{"formula": "Si/a-La0.6Sc0.4O1.5 interface", "xc": "ML-r²SCAN with hybrid band edges", "remark": "a learned potential made the glass; this method failed a lab check", "conduction band offset (La0.6Sc0.4O1.5 minus Si) [eV]": 1.81}